Learned estimates of DFT results for possibly hypothetical materials (not calculations).

Al3Sc(111) on Ta-ended Ta2N(10−11) (ε-Fe2N structure) by ML-r2SCAN+rVV10 (remark: this method failed a lab check) -> contact angle 1 degrees